# Predictions of a model fitted to DFT for known or invented materials

Within ML-r2SCAN+rVV10 with HSE06 band edges, Ga(010)/Zr-ended orthorhombic perovskite-structured CaZrO$_3$(010) is found to have a φ$_{Bn}$ of 2.04 eV.
a rhombohedral Bi(0001)/YHg(100) [Pm$\bar{3}$m] stack was studied in ML-r2SCAN+rVV10 (remark: this method failed a lab check), where its work of separation equals 2.02 J m⁻².
The point defect $\mathrm{O_{i}}$ in monoclinic BaGeO$_8$P$_2$ (C2/m) (optimal growth conditions for forming the defect) was studied in ML-r2SCAN with HSE06 band edges (remark: further charges may be stable), where its defect formation energy E^f for a mid-gap Fermi level equals 3.16 eV.
monoclinic Ga$_4$PtSr$_2$Zn$_3$ (Pm) was studied in ML-r2SCAN meta-GGA, where its intraband plasma frequency equals 4.92 eV.
Within ML-r2SCAN meta-GGA, a RaY2O4(001) slab (P2_1/m, no. 11) (from the bulk band edges) is found to have an ionization energy of 2.89 eV.
triclinic Ca$_3$MgSi$_2$O$_8$ (tricalcium magnesium disilicate) (P$\bar{1}$) was studied in ML-r2SCAN meta-GGA, where its Tr(κ$_L$)/3 of the isotopically pure material at room temperature (BTE, r2SCAN functional) equals 2.13 W/(m·K).
A (010) slab of monoclinic CaMoO$_4$ (calcium molybdate) (P2/c) was studied in ML-r2SCAN+U, where its ionization energy equals 7.53 eV.
Within ML-r2SCAN and r2SCAN+rVV10, Mg2HgSe3 (I41/a) is found to have a high-frequency dielectric constant of 5.46.